Formula & Symmetry & System & Theory & Result \\
\hline
Al$_{2}$LaZn$_{2}$ & I4/mmm & (112) face & an ML model of the study of adsorption in HSE06 (starting from r2SCAN's structures) & E$_{ads}$ of CO (HSE06) -0.78 eV \\
Sr$_{2}$Ta$_{3}$ & P4/mmm & (105) face & ML-r2SCAN meta-GGA & E$_{ads}$ of OH (r2SCAN) -2.56 eV \\